Surrogate-model predictions

[surrogate r2SCAN+rVV10] P63/mmc Ti3AlC2(0001) on Pnma Ir2Si(010): work of separation W_sep = 5.67 J m-2
[surrogate r2SCAN+rVV10] P4/mbm Nb3B2(100)/F-43m DyNiSb(110) (remark: this method failed a lab check: work of separation): work of separation W_sep = 3.08 J m-2
[surrogate r2SCAN+rVV10] Fm-3m YB12(100)/I4/mmm Na4OI2(001) (remark: this method failed a lab check: work of separation): work of separation W_sep = 0.31 J m-2
[surrogate r2SCAN+rVV10] P63/mmc MnAs(10-10) on P6/mmm YSi2(10-11): work of separation W_sep = 1.32 J m-2
[surrogate r2SCAN+rVV10] film of Zn(0001) on MgWO4(010) (remark: this method failed a lab check: a work of adhesion's change between two substrates): work of separation W_sep = 0.36 J m-2
[surrogate r2SCAN+rVV10] Fm-3m MgS(100)/P4/mmm TlAlF4(001): work of separation W_sep = 0.27 J m-2
[surrogate r2SCAN+rVV10] Pm-3m HoMg(100) on C2/m NbAs2(20-1): work of separation W_sep = 3.1 J m-2
[surrogate r2SCAN+rVV10] I41/amd Mo2N(101) on Fm-3m Rh(111): work of separation W_sep = 5 J m-2
[surrogate r2SCAN+rVV10] Pnma Ni3B(001)/Pm-3m TlCl(110) (remark: this method failed a lab check: work of separation): work of separation W_sep = 1.32 J m-2
[surrogate r2SCAN+rVV10] I-42m Ag2ZnSnS4(001)/C2/m As2Te3(001): work of separation W_sep = 0.43 J m-2
[surrogate r2SCAN+rVV10] Pm-3m CoAl(110)/Pmn2_1 AgCu2PS4(110) (remark: this method failed a lab check: work of separation): work of separation W_sep = 1.42 J m-2
[surrogate r2SCAN+rVV10] Fm-3m LiBr(110) on F-43m BAs(110): work of separation W_sep = 0.32 J m-2
[surrogate r2SCAN+rVV10] I4/m Nb5Se4(110) on I-42m Zr3GeO8(001) (remark: this method failed a lab check: work of separation): work of separation W_sep = 1.14 J m-2
[surrogate r2SCAN+rVV10] P4_2/mnm IrO2(110)/P4/mmm TiAl(110): work of separation W_sep = 4.72 J m-2
[surrogate r2SCAN+rVV10] Pmmn Cu3Al(100)/Fm-3m Th(111): work of separation W_sep = 2.81 J m-2
[surrogate r2SCAN+rVV10] P4/mmm BaNb4O6(001) on P42/mnm TaO2(100): work of separation W_sep = 1.24 J m-2